Approximate values: calculated results with some random noise added.

Approximate r2SCAN with hybrid band edges conduction band offset (Zn<sub>0.7</sub>Zr<sub>0.3</sub>O<sub>1.3</sub> relative to Si) for a film of amorphous Zn<sub>0.7</sub>Zr<sub>0.3</sub>O<sub>1.3</sub> on silicon (remark: a learned potential made the glass; this method failed its lab check): 0.20 eV.
In this work, the (-1/+1) level relative to the valence band maximum for the gallium-hydrogen pair (Ga<sub>Al</sub>–H<sub>i</sub>) in w-aluminum nitride at the approximate PBE0 level is 3.4 eV.
Turning to Zr<sub>3</sub>Au on AlGaAs<sub>2</sub>(001) (remark: this method failed its lab check), the approximate r2SCAN with HSE06 band edges Φ<sub>Bp</sub> amounts to about 1.32 eV.
For a system consisting of the gallium-zinc pair (Ga<sub>In</sub>–Zn<sub>In</sub>) in bixbyite indium(III) oxide (remark: the host may rearrange around Ga_In–Zn_In(+1); the host may rearrange around Zn_In(+1)), the approximate PBE0 pairing energy for (Ga<sub>In</sub>–Zn<sub>In</sub>)<sup>+1</sup> formed from Ga<sub>In</sub><sup>0</sup> + Zn<sub>In</sub><sup>+1</sup> (> 0 is attractive) is -0.22 eV.
The band offset shift (Si<sub>0.5</sub>Ge<sub>0.5</sub> − Si) for Sn incorporated on Ge or Si sites at the boundary between the Si<sub>0.5</sub>Ge<sub>0.5</sub> layer and the underlying Si(110) (1.19 × 10¹⁴ atoms per square centimeter) (remark: the alloy is an ordered stand-in), according to approximate HSE06, is about 0.0 eV.
With approximate HSE06, the pairing energy for neutral pair from neutral constituents (> 0 is attractive) for the gallium-niobium pair (Ga<sub>Ti</sub>–Nb<sub>Ti</sub>) in rutile titania (remark: sensitive to the host's soft mode) is 3.1 eV.
